# Values estimated by a neural network for materials that may not exist (not calculations)

crystal, symmetry, system, method, ionization potential [eV]
SrAs3, #12, "(2 0 -3) surface, from the bulk band edges", ML-r²SCAN, 3.9
RaPtTeO6, #149, "(0001) surface, from the bulk band edges", ML-r²SCAN, 3.3
LiP2, P43212, "(101) surface, from the bulk band edges", ML-HSE, 5.0
Ra3Bi2TeO9, #165, "(0001) surface, from the bulk band edges", ML-r²SCAN, 3.9
FeInF5, #71, "(0 1 0) surface, from the bulk band edges", ML-HSE, 6.8
CaSiAs2, #92, "(0 0 1) surface, from the bulk band edges", ML-r²SCAN, 5.1
Sr3LaTeAsO10, #122, "(1 1 0) surface, from the bulk band edges", ML-HSE, 5.8
Ag2GeO3, P212121, "(010) surface, from the bulk band edges", ML-HSE, 6.7